Rough figures, taken from calculations and perturbed at random.

Result for a Σ11(113) grain boundary in Ir with S for its tight atom, in a 3-fold cell, approximate LDA (Quantum ESPRESSO, on a learned potential's structure) level, segregation energy per point defect: -0.06 eV.
Turning to a Σ9(114) molybdenum bicrystal with a substitutional oxygen impurity at the small-volume boundary site, the approximate r2SCAN (Ansatz, on a learned potential's structure, mesh ang: 32) segregation energy per point defect amounts to -2.21 eV.
Our approximate r²SCAN estimate of the segregation energy per point defect for a Σ7(123) iridium grain boundary with co-segregated interstitial phosphorus (site 2) and interstitial nitrogen (site 3) is -2.1 eV.
The predicted segregation energy per point defect for the O-decorated Σ19(116) Cu grain boundary (boundary model 2, interstitial site 1), using approximate r²SCAN, is -0.7 eV.
Approximate r2SCAN+rVV10 (VASP, on a learned potential's structure, cutoff ev: 450, mesh ang: 32) | the second variant of the Σ13(510) copper grain boundary with oxygen occupying interstitial position 2 | segregation energy per point defect | -1.37 eV
With approximate LDA (VASP, mesh ang: 32), the segregation energy per point defect for a Σ19(331) boundary in cobalt with nitrogen occupying interstitial position 1 is about 0.4 eV.
When a Σ27(115) grain boundary in Ir with B in hole 1 and S for its roomy atom and Si for its tight atom is treated with approximate r2SCAN (VASP, on a learned potential's structure, cutoff ev: 450, mesh ang: 32), the segregation energy per point defect is -1.81 eV.
For the segregation energy per point defect for a Σ9(221) boundary in copper with carbon in interstices 1 and 3 and the host atoms at the spacious and tightly packed sites replaced by carbon and sulfur respectively, the approximate r²SCAN value is -1.0 eV.
